Estimated by a model fitted to DFT

With ML-predicted r²SCAN+rVV10, we obtain for rutile IrO₂(110) on top of cubic RuGe(100) (remark: this method failed a lab check: work of separation) a W_sep of 2.26 J m⁻².
With ML-predicted r²SCAN+rVV10, we obtain for cubic MgAg(100) on top of cubic GaP(100) (remark: this method failed a lab check: work of separation) a W_sep of 1.85 J m⁻².
Calculations on tetragonal NbAs(001) on top of monoclinic Ga₂S₃(010) with ML-predicted r²SCAN+rVV10 (remark: this method failed a lab check: work of separation) yield a W_sep of 1.86 J m⁻².
Calculations on tetragonal TiGa₃(112) on top of hexagonal Nb₂AlC(0001) with ML-predicted r²SCAN+rVV10 yield a W_sep of 4.09 J m⁻².
Calculations on Pm-3n Cr3Si(100) on P42/mnm SnO2(100) with ML-predicted r²SCAN+rVV10 (remark: this method failed a lab check: work of separation) yield a W_sep of 2.85 J m⁻².
Calculations on bcc Li(110) on top of cubic LaAlO₃(110) with ML-predicted r²SCAN+rVV10 (remark: this method failed a lab check: work of separation) yield a W_sep of 1.48 J m⁻².
Calculations on tetragonal Mo₅Ge₃(110) on top of cubic ScAl₃(111) with ML-predicted r²SCAN+rVV10 yield a W_sep of 3.08 J m⁻².
With ML-predicted r²SCAN+rVV10, we obtain for hexagonal Mo₂GaC(0001) on top of β-YSF(10-10) (remark: this method failed a lab check: work of separation) a W_sep of 1.46 J m⁻².
With ML-predicted r²SCAN+rVV10, we obtain for Pm-3m TbHg(111) on P63/mmc Ti2GaN(0001) a W_sep of 3.1 J m⁻².
Calculations on fcc Pt(100) on top of tetragonal InGaP₂(112) [zincblende (110)] with ML-predicted r²SCAN+rVV10 (remark: this method failed a lab check: work of separation) yield a W_sep of 3.5 J m⁻².
Calculations on Fm-3m ZrN(100) on P4/nmm ThOSe(001) with ML-predicted r²SCAN+rVV10 (remark: this method failed a lab check: work of separation) yield a W_sep of 1.02 J m⁻².
With ML-predicted r²SCAN+rVV10, we obtain for tetragonal Pd₄S(001) on top of hexagonal Mg(10-10) a W_sep of 3.48 J m⁻².
Calculations on face-centered cubic Ag(111) on top of cubic Cu₃Au(110) with ML-predicted r²SCAN+rVV10 yield a W_sep of 2.36 J m⁻².
Calculations on the Si-terminated A15-structured Mo₃Si(110)–Mg(0001) interface with ML-predicted r²SCAN+rVV10 (remark: this method has passed no lab check, and failed one on pairs that react) yield a W_sep of 2 J m⁻².
Calculations on Fd-3m YPt2(100) on Pm-3m MgAg(100) with ML-predicted r²SCAN+rVV10 yield a W_sep of 2.68 J m⁻².
With ML-predicted r²SCAN+rVV10, we obtain for cubic LaSe(100) on top of cubic ZrN(100) a W_sep of 0.96 J m⁻².